crystal & functional & remark & electron barrier [eV] \\
\hline
cubic HfC(100)/tetragonal SrS2(100) & ML-r2SCAN+rVV10 with HSE06 band edges & this method failed a lab check & 1.75 \\
cubic TiW(110) [bcc (110)]/rhombohedral SrCN2(01-12) & ML-r2SCAN+rVV10 with HSE06 band edges & this method failed a lab check & 1.12 \\
tetragonal NbAs(101)/spinel Mg2GeO4(110) & ML-r2SCAN+rVV10 with HSE06 band edges & this method failed a lab check & 1.38 \\
bcc V(110)/6H SiC(10-10) & ML-r2SCAN+rVV10 with HSE06 band edges & this method failed a lab check & 1.23 \\
fcc Ag(110)/orthorhombic ZnGeN2(010) & ML-r2SCAN+rVV10 with HSE06 band edges & this method failed a lab check & 1.33 \\
R-3m Pt2Te3(0001) on P63mc GaN(11-20) & ML-r2SCAN+rVV10 with HSE06 band edges & this method failed a lab check & 1.64 \\
hexagonal AlB2(0001)/cubic Rb2O(111) & ML-r2SCAN+rVV10 with HSE06 band edges & this method failed a lab check & 2.08 \\
MAX-phase Ti2AlN(0001)/trigonal BaMg2Bi2(0001) & ML-r2SCAN+rVV10 with HSE06 band edges & this method failed a lab check & 0.04 \\
I4/mcm V5Si3(110) on C2/m MgMoO4(110) & ML-r2SCAN+rVV10 with HSE06 band edges & this method failed a lab check & 0.84 \\
cubic Nb3Ge(110)/orthorhombic PbZrO3(001) & ML-r2SCAN+rVV10 with HSE06 band edges & this method failed a lab check & 0.48 \\
rhombohedral Y2C(0001)/hexagonal AlN(11-20) & ML-r2SCAN+rVV10 with HSE06 band edges & this method failed a lab check & 2.45 \\
hexagonal NiAs(10-10)/cubic CaO(100) & ML-r2SCAN+rVV10 with HSE06 band edges & this method failed a lab check & 3.93 \\
tetragonal YSi2(001)/tetragonal AlInAs2(001) [zincblende (100)] & ML-r2SCAN+rVV10 with HSE06 band edges & this method failed a lab check & 0.78 \\
hexagonal NbSe2(0001)/cubic InAs(110) & ML-r2SCAN+rVV10 with HSE06 band edges & this method failed a lab check & 0.00 \\
fcc Al(110)/trigonal GaPO4(0001) & ML-r2SCAN+rVV10 with HSE06 band edges & this method failed a lab check & 1.65 \\
P63mc MoN(10-10) on P21/c LaVO4(001) & ML-r2SCAN+rVV10 with HSE06 band edges & this method failed a lab check & 0.85 \\
cubic BaNbO3(110)/trigonal GeO2(10-10), lattice match 2 & ML-r2SCAN+rVV10 with HSE06 band edges & this method failed a lab check & 0.76 \\
cubic YB6(110)/monoclinic As2Se3(010) & ML-r2SCAN+rVV10 with HSE06 band edges & this method failed a lab check & 1.08 \\
hexagonal Ho(10-11)/hexagonal WS2(0001) & ML-r2SCAN+rVV10 with HSE06 band edges & this method failed a lab check; 4f levels left out & 0.54 \\
fcc Co(100)/rhombohedral InF3(10-14) & ML-r2SCAN+rVV10 with HSE06 band edges & this method failed a lab check & 1.41 \\
monoclinic NbAs2(001)/α-GaGeTe(0001) & ML-r2SCAN+rVV10 with HSE06 band edges & this method failed a lab check & 0.26 \\
rhombohedral Ti5Al2C3(0001)/monoclinic MgWO4(010) & ML-r2SCAN+rVV10 with HSE06 band edges & this method failed a lab check & 0.37 \\
C2/m CuAl(001) on Pn-3m Cu2O(111) & ML-r2SCAN+rVV10 with HSE06 band edges & this method failed a lab check & 0.75 \\
cubic ScAs(100)/orthorhombic Ta3N5(001) & ML-r2SCAN+rVV10 with HSE06 band edges & this method failed a lab check & 0.51 \\